Within ML-r²SCAN with HSE06 band edges, a lead substitutional on thallium in thallium cadmium fluoride (Tl₂CdF₈) (space group #12) (in the growth that favours it most) (remark: further charges may be stable) is found to have an E_f(q = 0, EF = E_VBM) of 0.5 eV. Within ML-r²SCAN with HSE06 band edges, interstitial H in FeGeSi (space group Pca21) (in the growth that favours it most) (remark: further charges may be stable) is found to have an E_f(q = 0, EF = E_VBM) of 1.7 eV. Within ML-r²SCAN with HSE06 band edges, interstitial H in Na2PtSe2 (space group Cmc21) (in the growth that favours it most) (remark: further charges may be stable) is found to have an E_f(q = 0, EF = E_VBM) of 2.0 eV. Within ML-r²SCAN with HSE06 band edges, a phosphorus substitutional on arsenic in löllingite (iron diarsenide) (in the growth that favours it most) (remark: further charges may be stable) is found to have an E_f(q = 0, EF = E_VBM) of 0.1 eV. Within ML-r²SCAN+rVV10 with HSE06 band edges, a dysprosium substitutional on indium in ordered InAs₀.₈₇₅P₀.₁₂₅ (space group #216) (in the growth that favours it most) (remark: further charges may be stable) is found to have an E_f(q = 0, EF = E_VBM) of 1.7 eV. A nickel substitutional on lead in CuAsPbSe₄ (space group #82) (in the growth that favours it most) was studied in ML-r²SCAN+rVV10 with HSE06 band edges (remark: further charges may be stable), where its E_f(q = 0, EF = E_VBM) equals 1.0 eV. Within ML-r²SCAN with HSE06 band edges, a phosphorus substitutional on nitrogen in calcium vanadium nitride (Ca₃VN₃) (space group #63) (in the growth that favours it most) (remark: further charges may be stable) is found to have an E_f(q = 0, EF = E_VBM) of 1.8 eV. A fluorine substitutional on sulfur in yttrium zinc sulfide (Y₂ZnS₄) (space group #62) (in the growth that favours it most) was studied in ML-r²SCAN with HSE06 band edges (remark: further charges may be stable), where its E_f(q = 0, EF = E_VBM) equals 2.0 eV. A manganese substitutional on zinc in copper zinc indium sulfide (CuZn₂InS₄) (space group #121) (in the growth that favours it most) was studied in ML-r²SCAN with HSE06 band edges (remark: further charges may be stable), where its E_f(q = 0, EF = E_VBM) equals -0.1 eV. Within ML-r²SCAN with HSE06 band edges, Al on Si's site in Ca2ThSi8O20 (space group I422) (in the growth that favours it most) (remark: further charges may be stable) is found to have an E_f(q = 0, EF = E_VBM) of 2.1 eV. Within ML-r²SCAN+rVV10 with HSE06 band edges, Sr on Na's site in NaInGeTe4 (space group I-4) (in the growth that favours it most) (remark: further charges may be stable) is found to have an E_f(q = 0, EF = E_VBM) of 1.5 eV. Within ML-r²SCAN+rVV10 with HSE06 band edges, a chromium substitutional on magnesium in magnesium aluminum selenide (MgAl₂Se₄) (space group #3) (in the growth that favours it most) (remark: further charges may be stable) is found to have an E_f(q = 0, EF = E_VBM) of 0.7 eV.